Formula	Theory	Remark	Band offset VBM(first layer) − VBM(second layer) [eV]
Pb<sub>0.5</sub>Ba<sub>0.5</sub>TiO<sub>3</sub>/potassium niobate interface, (001) orientation, at the in-plane lattice constant of PbHfO<sub>3</sub>	an ML model of a dielectric-dependent hybrid + spin-orbit coupling	this method failed a lab check	0.43
β-Ga<sub>2</sub>O<sub>3</sub>/β-AlGa<sub>0.75</sub>In<sub>0.25</sub>O<sub>3</sub> interface, (010) orientation, at the in-plane lattice constant of β-Al<sub>0.5</sub>Ga<sub>1.5</sub>O<sub>3</sub>	an ML model of a dielectric-dependent hybrid + spin-orbit coupling	this method failed a lab check	0.06
β-Al0.5In0.5GaO3/β-Al0.75In0.25GaO3 on β-Al0.75Ga1.25O3(001)	an ML model of a dielectric-dependent hybrid + spin-orbit coupling	this method failed a lab check	0.29
BiGaO3/Ba0.5Ca0.5TiO3 on YLuO3(001)	an ML model of a dielectric-dependent hybrid + spin-orbit coupling	this method failed a lab check	0.60